ML estimates for known or invented materials (not calculations)

We ran ML-r2SCAN and r2SCAN+rVV10 on Cs2K2CdCl6 [R3m] and found that its static dielectric constant is 5.9.
When CdAuOI [Pmc2_1, #26] is calculated with ML-HSEsol, the static dielectric constant is 8.
We ran ML-DFT-r2SCAN on LaSrO4 [I41/a] and found that its static dielectric constant is 16.
We ran ML-PBE0 on MgTe2Se5 [Pbcn, #60] and found that its static dielectric constant is 18.
When MgBeTe2 [I-42d, #122] is calculated with ML-DFT-r2SCAN, the static dielectric constant is 8.
We ran ML-DFT-r2SCAN on Sr3TaO5 [R3, #146] and found that its static dielectric constant is 19.
We ran ML-r2SCAN and r2SCAN+rVV10 on Sr3Ca2Nb10F60 [C2, #5] and found that its static dielectric constant is 6.4.
We ran ML-DFT-r2SCAN on GaAl15C8S8 [C2] and found that its static dielectric constant is 9.
We ran ML-DFT-HSE06 on Cu4SnO4 [P2/c, #13] and found that its static dielectric constant is 9.
We ran ML-DFT-r2SCAN on BiAsO4 [P3121] and found that its static dielectric constant is 24.
When GeSb6Te9S2 [Pnma, #62] is calculated with ML-r2SCAN and r2SCAN+rVV10, the static dielectric constant is 77.
When Na2OsF7 [Pnna, #52] is calculated with ML-DFT-r2SCAN, the static dielectric constant is 5.5.
We ran ML-r2SCAN, with HSE06's ε∞ on Ca2ZrO4 [P4_122, #91] and found that its static dielectric constant is 12.
We ran ML-r2SCANh on Sc4Ta9Nb3O24 [P-62m] and found that its static dielectric constant is 14.
We ran ML-HSEsol on Cd2ZnAlSi2As5Te [P1, #1] and found that its static dielectric constant is 12.
We ran ML-r2SCAN and r2SCAN+rVV10 on BaKAs [P-6m2, #187] and found that its static dielectric constant is 19.
When Ca9Se2S4O3 [P3, #143] is calculated with ML-r2SCANh, the static dielectric constant is 13.
We ran ML-r2SCAN+rVV10 on Ca2TiO4 [P4_2/mbc, #135] and found that its static dielectric constant is 34.
We ran ML-r2SCAN+U, with HSE06's ε∞ on MnAsO4 [P2_1/c, #14] and found that its static dielectric constant is 10.
We ran ML-r2SCAN and PBEsol+U on ScCrS3 [Pnma, #62] and found that its static dielectric constant is 21.
We ran ML-r2SCAN+U, with HSE06's ε∞ on CrP3O9 [Fmm2, #42] and found that its static dielectric constant is 5.2.
When NaYCdF6 [P3] is calculated with ML-DFT-r2SCAN, the static dielectric constant is 10.
When Cd3Sc2Ge3O12 [Ia-3d, #230] is calculated with ML-DFT-r2SCAN, the static dielectric constant is 14.
We ran ML-DFT-r2SCAN on BaAc2ZnO5 [P6_3, #173] and found that its static dielectric constant is 25.